These calculated values have been blurred a little, so none is exact.

Next is a-Mo0.33Si0.67/Si (contact sample 2, dopant: Sn_Si, plane 4, site 1, NN: 4 Si), where approximate r2SCAN (VASP, unrelaxed, k points: 2, spin orbit: False) puts the shift of the electron barrier at about 0.09 eV.
With exchange and correlation described by approximate HSE06, the migration barrier (in all three dimensions) for diffusion of yttrium-site scandium via yttrium vacancies in bixbyite Y2O3 (q = -3) is about 2.8 eV.
For Fm-3m CaO(100) on P-3m1 Sm2O2S(0001) (remark: 4f levels left out), the approximate r2SCAN+rVV10 with HSE06 band edges conduction offset (film less substrate) is 1.51 eV.
The segregation energy (from the interior of GaP) obtained with approximate HSE06 for an interstitial copper impurity at the film-substrate interface of GaP on Si(001) (1.69×10¹⁴ per cm²) is about -0.7 eV.
With the approximate r2SCAN functional, the segregation energy at the deepest site for gold containing dissolved yttrium at 900 kelvin works out to about -0.41 eV.
Within the approximate r2SCAN approximation, the energy relative to the main interface site (in place of Si, in the first atomic layer of Si) for substitutional As on Ge or Si sites at the Si0.75Ge0.25/Si(001) interface (1.69×10¹⁴ per cm²) (remark: the alloy is an ordered stand-in) takes the value about 0.0 eV.
Question: For Te(As)-Si(Ga) in GaAs, what is the metastable transition level below conduction band (+1/0) in approximate HSE06? Answer: about 0.59 eV.
For O(P)-Mg(Ga) in GaP, the binding energy (positive if they attract) (between neutral defects) expected from approximate HSE06 is 2.86 eV.
The approximate r2SCAN+rVV10 functional places the work of separation for Cmcm ZrTe5(010) on Im-3m Fe(111) at about 1.84 J/m².
Applied to Pb in place of Ge or Si at the interface of Si0.5Ge0.5 on Si(110) (1.19×10¹⁴ per cm²) (remark: the alloy is an ordered stand-in), approximate r2SCAN gives the segregation energy (from the interior of Si) as about 0.02 eV.
For a system consisting of 1L-GeBi2Te4/1L-phosphorene, the approximate r2SCAN+rVV10 with HSE06 band edges electron barrier from the lower sheet into the upper is -1.0 eV.
At the approximate r2SCAN+rVV10 with HSE06 band edges level, the conduction offset (film less substrate) for a Pmc21 AlInN2(010) [wurtzite (10-10)]/C2/c tantalum pentoxide (100) junction is -0.76 eV.
When a (20-21) grain boundary in Ru with a vacancy at the expanded site is treated with approximate r2SCAN (Ansatz, relaxing), the segregation energy per defect is -0.9 eV.
Using approximate r2SCAN, we find that the activation energy of diffusion for diffusion of aluminum-site rhenium via aluminum vacancies in Al (remark: The lowest form has the vacancy as far from the guest as the definition allows, so they may repel, and be kept together only by the definition) is 3.98 eV.
Here the conduction offset (film less substrate) for a P63/mmc copper scandium oxide (10-10)/Pmc21 InGaN2(010) [wurtzite (10-10)] junction is given by approximate r2SCAN+rVV10 with HSE06 band edges as 2.26 eV.
With the approximate r2SCAN functional, the segregation energy at the deepest site for tantalum containing dissolved nitrogen at 600 kelvin works out to -0.6 eV.
